ML-r²SCAN+rVV10 gives Ba2BiInTe5 (space group Cmc21) a formation energy per atom of -1.16 eV atom⁻¹.
ML-HSE06+SOC gives the Al0.5625Ga0.4375As0.9375Sb0.0625–Ga0.5In0.5P heterointerface, pseudomorphic on GaAs(001) (remark: this method failed a lab check) a CBO (In0.5Ga0.5P relative to Al0.5625Ga0.4375As0.9375Sb0.0625) of -0.17 eV.
ML-r²SCAN+rVV10 predicts that amorphous Mo71Zr24Si5 oxide (remark: a learned potential made the glass) has a ΔEf of -2.60 eV atom⁻¹.
ML-r²SCAN with hybrid band edges predicts that the interface between Er0.5Zn0.5O0.91N0.23 and Si (remark: a learned potential made the glass; this method failed a lab check; 4f levels left out) has a ΔEc (barrier for electrons) of 0.42 eV.